Properties predicted by machine learning (not calculations)

* Hg0.0625Zn0.9375S0.5Te0.5/In0.625Ga0.375As0.625Sb0.375 on GaSb(001): ML-HSE06 + spin-orbit coupling (remark: this method failed a lab check) valence band discontinuity ΔEv (positive if higher in Hg0.0625Zn0.9375S0.5Te0.5) -0.6 eV